# Output of a DFT surrogate for known or invented materials

Within ML-r²SCAN+U, strontium lanthanum cobalt oxide (SrLaCoO4) (space group P2_1/c) is found to have a valence-band hole effective mass of 1.6 m₀.
FeCu3BiLa2Sr3O12 (space group Amm2) was studied in ML-r²SCAN+U, where its valence-band hole effective mass equals 0.5 m₀.
Within ML-DFT-r2SCAN, KMgPO4·H2O (space group Pmn21) is found to have a valence-band hole effective mass of 9 m₀.
Within ML-r²SCAN+U, SnCrAsO6 (space group C2/c) is found to have a valence-band hole effective mass of 6 m₀.
Within ML-DFT-r2SCAN, PdGeGd2O6 (space group P-1) is found to have a valence-band hole effective mass of 4 m₀.
Within ML-DFT-r2SCAN, ZrSi12H12 (space group C2/c) is found to have a valence-band hole effective mass of 1.1 m₀.
Within ML-DFT-r2SCAN, BiTbCaSrO6 (space group P2_1) is found to have a valence-band hole effective mass of 5 m₀.
BiPSe4 (space group Ibca) was studied in ML-r²SCAN+rVV10, where its valence-band hole effective mass equals 1.5 m₀.
Within ML-DFT-r2SCAN, Fr4Th2TeSe8 (space group C2/m) is found to have a valence-band hole effective mass of 1.8 m₀.
Ga4H9N7 (space group P2_1/m) was studied in ML-r²SCAN+rVV10, where its valence-band hole effective mass equals 3.1 m₀.
Within ML-DFT-r2SCAN, NpHfHSe2S (space group C2) is found to have a valence-band hole effective mass of 3 m₀.
Ge16H14N2O4 (space group C2/m) was studied in ML-r²SCAN+rVV10, where its valence-band hole effective mass equals 1.0 m₀.
Within ML-r²SCAN+rVV10, Mn2EuI6 (space group R-3m) is found to have a valence-band hole effective mass of 22 m₀.
Mg2Eu3Sr3Cl6F10 (space group P-1) was studied in ML-DFT-r2SCAN, where its valence-band hole effective mass equals 48 m₀.
Zn5TlBe2AsO10 (space group R3) was studied in ML-r²SCAN+rVV10, where its valence-band hole effective mass equals 4 m₀.
P14F18Br2N2 (space group P1) was studied in ML-r²SCAN+rVV10, where its valence-band hole effective mass equals 3.2 m₀.
Within ML-HSE06 with spin-orbit coupling where it matters, averaged at 300 K, over all directions, Cd8MgTeS8 (space group P-31m) (carriers: holes) is found to have a direction-averaged hole mass from HSE06 of 0.6 m₀.
Within ML-r²SCAN+rVV10, RaN2H14B2 (space group Cmc2_1) is found to have a valence-band hole effective mass of 3.0 m₀.
Within ML-DFT-r2SCAN, yttrium indium telluride (Y3InTe6) (space group Pnnm) is found to have a valence-band hole effective mass of 0.5 m₀.
Within ML-r²SCAN+U, WMoNbUO10 (space group P1) is found to have a valence-band hole effective mass of 5 m₀.
Within ML-r²SCAN+U, Bi4FeAl7O18 (space group P2) is found to have a valence-band hole effective mass of 5 m₀.
PbSnB2O6 (space group R-3) was studied in ML-DFT-r2SCAN, where its valence-band hole effective mass equals 2.1 m₀.
Within ML-r²SCAN+rVV10, Pb2CdS3 (space group P1) is found to have a valence-band hole effective mass of 0.6 m₀.
Within ML-DFT-r2SCAN, Ba2InReN4 (space group P-1) is found to have a valence-band hole effective mass of 1.6 m₀.